# Approximate values from a learned model for materials that may not exist

At the ML-r2SCAN level, Ca₁₂AlGa₃P₁₂ [P2₁] shows an average electron effective mass of 0.7 mₑ.
At the ML-r2SCAN level, La2Zn4CuNi2Rh3 [R3m] shows a ħω_p of 3.3 eV.
At the ML-r2SCAN level, amorphous (La₂O₃)₀.₂₉(TiO₂)₀.₃₆₁(HfO₂)₀.₃₄₈ (remark: a learned potential made the glass) shows a DC dielectric constant of 23.
At the ML-r2SCAN with HSE06 band edges level, RhPb₂ on top of GaSb(001) (remark: this method failed a lab check) shows an n-type Schottky barrier of 0.4 eV.
At the ML-r2SCAN level, amorphous Fe₄₉Si₅₁ (at.%) (remark: a learned potential made the glass) shows a mass per unit volume of 6.0 g/cm3.
At the ML-r2SCAN level, a La₅RhZn₂(110) slab [Pbam] shows a work function φ of 2.8 eV.
According to ML-r2SCAN, a ScCu₃Zn₂(101̄3) slab [P3̄m1] has a surface formation energy of 1.4 J/m².
According to ML-r2SCAN+rVV10 with HSE06 band edges, 1L arsenene in contact with Pd(100) (remark: this method failed a lab check) has an n-type Schottky barrier of 1.0 eV.